Approximate values from a learned model (not first-principles results):

Calculations on Sb on Te's site in Be5Te3S2 (I-4m2) with ML-HSE06 (remark: further charges may be stable) yield an acceptor ionization energy (0/1−) of 0.9 eV.
With ML-r²SCAN with HSE06 band edges, we obtain for an oxygen-site vacancy (V_O) in monoclinic dibarium silicate (Ba2SiO4) (#14) (remark: further charges may be stable) an acceptor ionization energy (0/1−) of 5.9 eV.
Calculations on Ir on O's site in Li2O2 (P-62m) with ML-HSE06 (remark: further charges may be stable) yield an acceptor ionization energy (0/1−) of 3.4 eV.
With ML-HSE06, we obtain for Pt on Te's site in OsTe2 (Pnnm) (remark: further charges may be stable) an acceptor ionization energy (0/1−) of 0.5 eV.
With ML-HSE06, we obtain for a sulfur-on-phosphorus substitution (S_P) in tetragonal Cs2YCuP2 (#115) (remark: further charges may be stable) an acceptor ionization energy (0/1−) of 1.7 eV.
Calculations on a nitrogen-on-oxygen substitution (N_O) in tetragonal Y2BeAl2O7 (#113) with ML-r²SCAN with HSE06 band edges (remark: further charges may be stable) yield an acceptor ionization energy (0/1−) of 2.4 eV.
Calculations on interstitial Cu in Na3Ag3W2O6F6 (R-3) with ML-HSE06 (remark: further charges may be stable) yield an acceptor ionization energy (0/1−) of 3.4 eV.
With ML-r²SCAN with HSE06 band edges, we obtain for a beryllium-on-boron substitution (Be_B) in β-sodium tetrahydroborate (#137) (remark: further charges may be stable) an acceptor ionization energy (0/1−) of 3.0 eV.
Calculations on an oxygen self-interstitial (O_i) in triclinic Rb4SnO4 (#2) with ML-HSE06 (remark: further charges may be stable) yield an acceptor ionization energy (0/1−) of 2.3 eV.
Calculations on an aluminum-on-lanthanum substitution (Al_La) in rhombohedral La2MgGeO6 (#148) with ML-HSE06 (remark: further charges may be stable) yield an acceptor ionization energy (0/1−) of 5.1 eV.
With ML-r²SCAN+rVV10 with HSE06 band edges, we obtain for a phosphorus-on-silicon substitution (P_Si) in monoclinic SiSeS (#14) (remark: further charges may be stable) an acceptor ionization energy (0/1−) of 2.1 eV.
Calculations on Li on Zn's site in Zn3WN4 (Pmn21) with ML-r²SCAN with HSE06 band edges (remark: further charges may be stable) yield an acceptor ionization energy (0/1−) of 0.2 eV.
With ML-r²SCAN+rVV10 with HSE06 band edges, we obtain for a nitrogen-on-selenium substitution (N_Se) in hexagonal gallium(II) selenide (GaSe) (#194) (remark: further charges may be stable) an acceptor ionization energy (0/1−) of 0.2 eV.
With ML-r²SCAN with HSE06 band edges, we obtain for a scandium-on-silicon substitution (Sc_Si) in hexagonal silicon diphosphate (SiP2O7) (#176) (remark: further charges may be stable) an acceptor ionization energy (0/1−) of 1.8 eV.
Calculations on a nickel-on-boron substitution (Ni_B) in tetragonal magnesium boronitride (Mg3BN3) (#123) with ML-r²SCAN with HSE06 band edges (remark: further charges may be stable) yield an acceptor ionization energy (0/1−) of 0.6 eV.
Calculations on a magnesium-site vacancy (V_Mg) in monoclinic MgInAlS4 (#9) with ML-HSE06 (remark: further charges may be stable) yield an acceptor ionization energy (0/1−) of 1.4 eV.